amorphous Si62Bi19Cu19 oxide was studied in ML-r2SCAN+rVV10 (remark: a learned potential made the glass), where its formation energy equals -2.5 eV/atom.
Within ML-r2SCAN, non-crystalline SiP (atomic ratio Si:P = 89:11) (remark: a learned potential made the glass) is found to have a formation energy of 0.2 eV/atom.
amorphous Sc49Hf33Al18 oxide was studied in ML-r2SCAN+rVV10 (remark: a learned potential made the glass), where its formation energy equals -3.7 eV/atom.
non-crystalline BiTe₄ was studied in ML-r2SCAN (remark: a learned potential made the glass), where its formation energy equals 0.0 eV/atom.
non-crystalline W–Y–O–N (19.3 at.% W, 10.4 at.% Y, 64 at.% O and 6.3 at.% N) was studied in ML-r2SCAN+rVV10 (remark: a learned potential made the glass), where its formation energy equals -2.6 eV/atom.
non-crystalline Zn–Si–In–O (27.3 at.% Zn, 10.4 at.% Si, 5.6 at.% In and 56.6 at.% O) was studied in ML-r2SCAN+rVV10 (remark: a learned potential made the glass), where its formation energy equals -2.0 eV/atom.
Within ML-r2SCAN+rVV10, non-crystalline Al₇H₃ (density 2.090 g/cm³) (remark: a learned potential made the glass) is found to have a formation energy of 0.0 eV/atom.
non-crystalline Si–Al–La–O (23.9 at.% Si, 7.7 at.% Al, 3.5 at.% La and 64.8 at.% O) was studied in ML-r2SCAN+rVV10 (remark: a learned potential made the glass), where its formation energy equals -3.1 eV/atom.
Within ML-r2SCAN+rVV10, amorphous Sr87Ni13 oxide (remark: a learned potential made the glass) is found to have a formation energy of -2.7 eV/atom.
Within ML-r2SCAN, a-CoAlP (atomic ratio Co:Al:P = 55:26:19) (remark: a learned potential made the glass) is found to have a formation energy of -0.3 eV/atom.
Within ML-r2SCAN+rVV10, non-crystalline K–Zr–O (40 at.% K, 13.3 at.% Zr and 46.7 at.% O) (remark: a learned potential made the glass) is found to have a formation energy of -2.4 eV/atom.
non-crystalline B–Mg–Si–O (22.9 at.% B, 9.3 at.% Mg, 8 at.% Si and 59.8 at.% O) was studied in ML-r2SCAN+rVV10 (remark: a learned potential made the glass), where its formation energy equals -2.7 eV/atom.
Within ML-r2SCAN+rVV10, non-crystalline Si–Hf–Ba–Na–O (25.2 at.% Si, 4.3 at.% Hf, 3.2 at.% Ba, 3.2 at.% Na and 64 at.% O) (remark: a learned potential made the glass) is found to have a formation energy of -3.1 eV/atom.
non-crystalline Hf–Nb–Ta–O (20.8 at.% Hf, 6.3 at.% Nb, 4.4 at.% Ta and 68.5 at.% O) was studied in ML-r2SCAN+rVV10 (remark: a learned potential made the glass), where its formation energy equals -3.4 eV/atom.
non-crystalline In–Nb–Sn–O (21.5 at.% In, 9.9 at.% Nb, 3.9 at.% Sn and 64.7 at.% O) was studied in ML-r2SCAN+rVV10 (remark: a learned potential made the glass), where its formation energy equals -2.2 eV/atom.
amorphous La51Ga25Nb15Si9 oxide was studied in ML-r2SCAN+rVV10 (remark: a learned potential made the glass), where its formation energy equals -3.2 eV/atom.
Within ML-r2SCAN+rVV10, non-crystalline SiAsTe (atomic ratio Si:As:Te = 70:14:16) (remark: a learned potential made the glass) is found to have a formation energy of 0.1 eV/atom.
non-crystalline SiSbSe (atomic ratio Si:Sb:Se = 10:25:65) was studied in ML-r2SCAN+rVV10 (remark: a learned potential made the glass), where its formation energy equals -0.2 eV/atom.
Within ML-r2SCAN+rVV10, non-crystalline In–Zn–Sn–O (14.5 at.% In, 13.7 at.% Zn, 12.1 at.% Sn and 59.7 at.% O) (remark: a learned potential made the glass) is found to have a formation energy of -1.7 eV/atom.
non-crystalline Y–Ta–O–N (19.2 at.% Y, 16.3 at.% Ta, 54.2 at.% O and 10.3 at.% N) was studied in ML-r2SCAN+rVV10 (remark: a learned potential made the glass), where its formation energy equals -3.2 eV/atom.
amorphous Sb23As16Se61 was studied in ML-r2SCAN+rVV10 (remark: a learned potential made the glass), where its formation energy equals -0.1 eV/atom.
non-crystalline Si–Ge–Al–O (24.6 at.% Si, 4.8 at.% Ge, 4.8 at.% Al and 65.9 at.% O) was studied in ML-r2SCAN+rVV10 (remark: a learned potential made the glass), where its formation energy equals -2.8 eV/atom.
Within ML-r2SCAN+rVV10, non-crystalline HfGeAsSb (atomic ratio Hf:Ge:As:Sb = 30:5:58:7) (remark: a learned potential made the glass) is found to have a formation energy of -0.6 eV/atom.
Within ML-r2SCAN+rVV10, non-crystalline Si–Al–B–Sr–O–N (26.9 at.% Si, 6 at.% Al, 5.1 at.% B, 4.7 at.% Sr, 21.8 at.% O and 35.5 at.% N) (remark: a learned potential made the glass) is found to have a formation energy of -1.8 eV/atom.
Within ML-r2SCAN+rVV10, amorphous Ti77Cr17Zr6 oxide (remark: a learned potential made the glass) is found to have a formation energy of -3.1 eV/atom.
Within ML-r2SCAN+rVV10, non-crystalline Ta–Si–Ti–P–O (15.2 at.% Ta, 7.9 at.% Si, 4.9 at.% Ti, 2.4 at.% P and 69.6 at.% O) (remark: a learned potential made the glass) is found to have a formation energy of -3.0 eV/atom.
Within ML-r2SCAN+rVV10, non-crystalline Ge–Mg–Si–O (21.8 at.% Ge, 7.1 at.% Mg, 6.8 at.% Si and 64.3 at.% O) (remark: a learned potential made the glass) is found to have a formation energy of -2.2 eV/atom.
non-crystalline SnGeSe (atomic ratio Sn:Ge:Se = 38:29:33) was studied in ML-r2SCAN+rVV10 (remark: a learned potential made the glass), where its formation energy equals -0.1 eV/atom.
amorphous In56Sn32Zn12 oxide was studied in ML-r2SCAN+rVV10 (remark: a learned potential made the glass), where its formation energy equals -1.8 eV/atom.
amorphous N54Ta25B13Si8 was studied in ML-r2SCAN (remark: a learned potential made the glass), where its formation energy equals -1.1 eV/atom.
amorphous La51Si24Hf13Al12 oxide was studied in ML-r2SCAN+rVV10 (remark: a learned potential made the glass), where its formation energy equals -3.6 eV/atom.
Within ML-r2SCAN+rVV10, amorphous Fe64P19Hf17 oxide (remark: a learned potential made the glass) is found to have a formation energy of -2.6 eV/atom.